Machine-learning estimates, not calculations

The hafnium-carbon pair (Hf(La)–C(O)) in A-La₂O₃ was studied in ML-HSE06, where its binding energy (positive if they attract) (C_O(+6) + Hf_La(+1) → C_O–Hf_La(+7)) equals 0.24 eV. The copper-antimony pair (Cuᵢ–Sb(Al)) in theta-Al₂O₃ (space group C2/m) was studied in estimated HSE06 (remark: shallow levels aren't counted), where its transition level above valence band (+4/+3) equals 1.26 eV. Within ML-estimated HSE06, Al on Ti's site next to interstitial Co in anatase TiO2 (space group I41/amd) (remark: shallow levels aren't counted) is found to have a transition level above valence band (+1/0) of 2.98 eV. The nitrogen-lutetium pair (Nᵢ–Lu(Hf)) in baddeleyite-type HfO₂ was studied in ML-predicted HSE06, where its binding energy (positive if they attract) (Lu_Hf(-1) + N_i(-3) → Lu_Hf–N_i(-4)) equals -0.39 eV. The manganese-barium pair (Mn(B)–Ba(B)) in h-BN (space group P6₃/mmc) was studied in ML-estimated HSE06, where its binding energy (positive if they attract) (Fermi level at the valence band's top) equals 0.36 eV. Within surrogate HSE06, Ga on Si's site next to Sn on Si's site in α-quartz SiO2 (space group P3221) is found to have a binding energy (positive if they attract) (Fermi level at mid-gap) of -0.05 eV. Within ML-predicted HSE06, the germanium-cadmium pair (Ge(Al)–Cd(Al)) in w-AlN is found to have a binding energy (positive if they attract) (Cd_Al(0) + Ge_Al(+1) → Cd_Al–Ge_Al(+1)) of 0.13 eV. Within estimated HSE06, the ruthenium-chlorine pair (Ru(Si)–Cl(C)) in 4H-SiC is found to have a binding energy (positive if they attract) (Cl_C(+3) + Ru_Si(0) → Cl_C–Ru_Si(+3)) of 0.95 eV. Within ML-r2SCAN, diffusion of the Hf(B)-Va(B) complex in BAs (space group F4̄3m) (zinc-blende, -1 charge state) is found to have a migration barrier of 3.77 eV. Within estimated HSE06, the vacancy-vacancy pair (Va(Ga)–Va(Ga)) in wurtzite GaN (space group P6₃mc) (remark: shallow levels aren't counted) is found to have a transition level above valence band (-1/-2) of 1.7 eV. The sulfur-aluminum pair (S(Si)–Al(Ge)) in zinc-blende SiGe (space group F4̄3m) (ordered mixed crystal) was studied in ML-predicted HSE06, where its binding energy (positive if they attract) (Al_Ge(-1) + S_Si(+1) → Al_Ge–S_Si(0)) equals 0.9 eV. The zinc-silicon pair (Zn(Y)–Si(Y)) in cubic Y₂O₃ (space group Ia3̄) was studied in ML-estimated HSE06 (remark: shallow levels aren't counted), where its transition level above valence band (+2/+1) equals 0.86 eV. Within estimated HSE06, Al on C's site next to In on C's site in C (space group Fd-3m) is found to have a binding energy (positive if they attract) (Al_C(-1) + In_C(0) → Al_C–In_C(-1)) of 0.98 eV. Interstitial aluminum (Alᵢ) diffusion in HfSiO₄ (space group I4₁/amd) (zircon-type, -1 charge state) was studied in ML-HSE06, where its migration barrier equals 1.09 eV. The yttrium-sodium pair (Y(Zr)–Na(Zr)) in HfZrO₄ (space group Pc) (ordered mixed crystal) was studied in surrogate HSE06 (remark: shallow levels aren't counted), where its transition level above valence band (0/-1) equals 0.96 eV. The lanthanum-beryllium pair (La(Ga)–Be(In)) in InGaZnO₄ (space group P2/m) (ordered mixed crystal) was studied in ML-predicted HSE06 (remark: shallow levels aren't counted), where its transition level above valence band (0/-1) equals 1.07 eV. The nitrogen-barium pair (N(S)–Ba(W)) in tungstenite (WS₂) (space group P6₃/mmc) was studied in ML-predicted HSE06, where its binding energy (positive if they attract) (Ba_W(-1) + N_S(-1) → Ba_W–N_S(-2)) equals 0.3 eV. Within ML-predicted HSE06, the zirconium-aluminum pair (Zr(Si)–Al(Si)) in beta-Si₃N₄ is found to have a binding energy (positive if they attract) (Al_Si(-1) + Zr_Si(-1) → Al_Si–Zr_Si(-2)) of -0.58 eV. P on Se's site next to Te on Se's site in 2H-WSe2 (space group P63/mmc) was studied in ML-predicted HSE06 (remark: shallow levels aren't counted), where its transition level above valence band (0/-1) equals 0.17 eV. The chlorine-palladium pair (Clᵢ–Pd(Si)) in c-Si was studied in ML-estimated HSE06 (remark: shallow levels aren't counted), where its transition level above valence band (0/-1) equals 0.98 eV. The fluorine-copper pair (Fᵢ–Cuᵢ) in rhombohedral LaAlO₃ (space group R3̄c) was studied in ML-HSE06, where its binding energy (positive if they attract) (between neutral defects) equals 4.76 eV. Within ML-estimated HSE06, the zirconium-calcium pair (Zr(Sn)–Ca(Sn)) in tetragonal rutile SnO₂ (remark: shallow levels aren't counted) is found to have a transition level above valence band (0/-1) of 0.94 eV. The carbon-aluminum pair (C(O)–Al(Mg)) in rock-salt MgO was studied in ML-HSE06 (remark: shallow levels aren't counted), where its transition level above valence band (+1/0) equals 2.81 eV. The phosphorus-barium pair (P(Si)–Ba(Si)) in ZrSiO₄ (space group I4₁/amd) was studied in ML-HSE06 (remark: shallow levels aren't counted), where its transition level above valence band (-1/-2) equals 6.44 eV. Within ML-r2SCAN, interstitial fluorine (Fᵢ) diffusion in NiSi₂ (space group Fm3̄m) (fluorite-type) is found to have a migration barrier of 0.69 eV. Interstitial Cu next to interstitial Fe in monoclinic ZrO2 (space group P21/c) was studied in ML-HSE06, where its binding energy (positive if they attract) (Cu_i(-1) + Fe_i(0) → Cu_i–Fe_i(-1)) equals 0.56 eV. Within ML-predicted HSE06, the copper-aluminum pair (Cu(Ga)–Al(Ga)) in zinc-blende GaAs (space group F4̄3m) (remark: shallow levels aren't counted) is found to have a transition level above valence band (0/-1) of 0.16 eV. Within ML-predicted HSE06, the potassium-magnesium pair (Kᵢ–Mg(In)) in bixbyite In₂O₃ (space group Ia3̄) is found to have a binding energy (positive if they attract) (Mg_In(0) + K_i(+1) → Mg_In–K_i(+1)) of 0.34 eV. Within ML-HSE06, diffusion of the Sn(Zn)-Va(Zn) complex in ZnTe (space group F4̄3m) (zinc-blende, neutral) is found to have a migration barrier of 1.53 eV. Within ML-r2SCAN, interstitial nickel (Niᵢ) diffusion in MoS₂ (space group P6₃/mmc) (bulk 2H, +1 charge state) is found to have a migration barrier of 0.6 eV. Within ML-predicted HSE06, diffusion of the Ta(Ga)-Va(Ga) complex in Ga₂O₃ (space group C2/m) (β-phase, -1 charge state) is found to have a migration barrier of 2.79 eV. Co migration by the interstitial mechanism in Sc2O3 (space group Ia-3) (bixbyite, charge +3) was studied in estimated HSE06, where its migration barrier equals 2.07 eV.